Learned estimates of DFT results for materials that may not exist:

Compound & Theory & Remark & Result \\
\hline
InP/Hg$_{0.0625}$Zn$_{0.25}$Cd$_{0.6875}$S$_{0.0625}$Se$_{0.9375}$ heterojunction, coherently strained to (001)-oriented InP & ML-HSE06+SOC & this method failed a lab check & valence band offset (InP relative to Hg$_{0.0625}$Zn$_{0.25}$Cd$_{0.6875}$S$_{0.0625}$Se$_{0.9375}$) 0.26 eV \\
Al$_{0.75}$Ga$_{0.25}$As$_{0.875}$Sb$_{0.125}$/GaAs$_{1-x}$P$_x$ (x = 0.625) heterojunction, coherently strained to (001)-oriented GaSb & ML-HSE06+SOC & this method failed a lab check & valence band offset (Al$_{0.75}$Ga$_{0.25}$As$_{0.875}$Sb$_{0.125}$ relative to GaAs$_{0.375}$P$_{0.625}$) -0.21 eV \\
In0.4375Ga0.5625As0.5625P0.4375/GaAs0.8125P0.1875 on AlSb(001) & ML-HSE06+SOC & this method failed a lab check & valence band offset (In$_{0.4375}$Ga$_{0.5625}$As$_{0.5625}$P$_{0.4375}$ relative to GaAs$_{0.8125}$P$_{0.1875}$) -0.19 eV \\
Zn$_x$Cd$_{1-x}$Se (x = 0.3125)/InP heterojunction, coherently strained to (001)-oriented GaAs & ML-HSE06+SOC & this method failed a lab check & valence band offset (Zn$_{0.3125}$Cd$_{0.6875}$Se relative to InP) -0.33 eV \\
In$_x$Ga$_{1-x}$As (x = 0.5)/In$_x$Al$_{1-x}$As (x = 0.3125) heterojunction, coherently strained to (001)-oriented In$_{0.625}$Al$_{0.375}$As & ML-HSE06+SOC & this method failed a lab check & valence band offset (In$_{0.5}$Ga$_{0.5}$As relative to In$_{0.3125}$Al$_{0.6875}$As) 0.28 eV \\
Al$_{0.9375}$Ga$_{0.0625}$As$_{0.375}$Sb$_{0.625}$/In$_{0.0625}$Al$_{0.25}$Ga$_{0.6875}$Sb heterojunction, coherently strained to (001)-oriented In$_{0.75}$Ga$_{0.25}$As & ML-HSE06+SOC & this method failed a lab check & valence band offset (Al$_{0.9375}$Ga$_{0.0625}$As$_{0.375}$Sb$_{0.625}$ relative to In$_{0.0625}$Al$_{0.25}$Ga$_{0.6875}$Sb) -0.65 eV \\
Hg$_x$Zn$_{1-x}$Te (x = 0.4375)/CdTe heterojunction, coherently strained to (110)-oriented CdTe & ML-HSE06+SOC & this method failed a lab check & valence band offset (Hg$_{0.4375}$Zn$_{0.5625}$Te relative to CdTe) 0.31 eV \\
Zn0.625Mg0.375S0.9375Te0.0625/Ge0.875Sn0.125 on Ge(110) & ML-HSE06+SOC & this method failed a lab check & valence band offset (Zn$_{0.625}$Mg$_{0.375}$S$_{0.9375}$Te$_{0.0625}$ relative to Ge$_{0.875}$Sn$_{0.125}$) -2.24 eV \\
Al0.875Ga0.125Sb/Al0.125Ga0.875As0.375Sb0.625 on InAs(001) & ML-HSE06+SOC & this method failed a lab check & valence band offset (Al$_{0.875}$Ga$_{0.125}$Sb relative to Al$_{0.125}$Ga$_{0.875}$As$_{0.375}$Sb$_{0.625}$) -0.22 eV \\
In$_{0.1875}$Ga$_{0.8125}$As$_{0.625}$Sb$_{0.375}$/Al$_{0.5625}$Ga$_{0.4375}$As$_{0.6875}$Sb$_{0.3125}$ heterojunction, coherently strained to (001)-oriented InP & ML-HSE06+SOC & this method failed a lab check & valence band offset (In$_{0.1875}$Ga$_{0.8125}$As$_{0.625}$Sb$_{0.375}$ relative to Al$_{0.5625}$Ga$_{0.4375}$As$_{0.6875}$Sb$_{0.3125}$) 0.30 eV \\
Al$_x$Ga$_{1-x}$Sb (x = 0.875)/InAs$_{1-x}$P$_x$ (x = 0.375) heterojunction, coherently strained to (001)-oriented GaSb & ML-HSE06+SOC & this method failed a lab check & valence band offset (Al$_{0.875}$Ga$_{0.125}$Sb relative to InAs$_{0.625}$P$_{0.375}$) 0.33 eV \\
In$_x$Al$_{1-x}$P (x = 0.375)/In$_x$Al$_{1-x}$As (x = 0.8125) heterojunction, coherently strained to (001)-oriented GaAs & ML-HSE06+SOC & this method failed a lab check & valence band offset (In$_{0.375}$Al$_{0.625}$P relative to In$_{0.8125}$Al$_{0.1875}$As) -0.95 eV \\